Surrogate-model predictions

Calculations on HoMg (100) [Pm-3m] with a rhodium (111) [Fm-3m] overlayer with ML-estimated r2SCAN+rVV10 yield a work of separation of 4.3 J/m².
With ML-estimated r2SCAN+rVV10, we obtain for a calcium (111)/dimolybdenum nitride (101) stack (remark: this method has passed no lab check, and failed one on pairs that react) a work of separation of 2.8 J/m².
With ML-estimated r2SCAN+rVV10, we obtain for Ti2AlN (0001) [P6_3/mmc] with a dihafnium silicide (101) [I4/mcm] overlayer a work of separation of 3.9 J/m².
With ML-estimated r2SCAN+rVV10, we obtain for a nickel (111)/sodium tantalate (010) stack (remark: this method failed a lab check: a work of adhesion's change between two substrates) a work of separation of 0.8 J/m².
With ML-estimated r2SCAN+rVV10, we obtain for gallium nitride (11-20) [P6_3mc] with a LaCuO3 (01-12) [R-3c] overlayer (remark: this method failed a lab check: work of separation) a work of separation of 2.9 J/m².
Calculations on strontium sulfide (100) [Fm-3m] with a Ti8C5 (01-12) [R-3m] overlayer with ML-estimated r2SCAN+rVV10 (remark: this method failed a lab check: work of separation) yield a work of separation of 0.9 J/m².
With ML-estimated r2SCAN+rVV10, we obtain for Amm2 BaTiO3(100) on P63/mmc MgMoN2(10-12) a work of separation of 1.9 J/m².
With ML-estimated r2SCAN+rVV10, we obtain for gallium phosphide (110) [F-43m] with a gadolinium tantalate (001) [P2/c] overlayer a work of separation of 0.7 J/m².